CuPd<sub>4</sub>V in Pmmm; ML-DFT-r2SCAN; spin polarization ratio at the Fermi level 9 %
Dy<sub>2</sub>OS<sub>2</sub> in Pnma; ML-DFT-r2SCAN; volume per atom 19.7 Å³/atom
Co<sub>2</sub>MgNiSr<sub>2</sub>F<sub>14</sub> in C2/c; ML-r2SCAN+U shifted to the HSE06 gap; Abbe value 29.0
Cr<sub>2</sub>Mg<sub>2</sub>S<sub>5</sub> in P2/m; ML-DFT-HSE06; predicted E<sub>g</sub>^dir (with SOC) 2.19 eV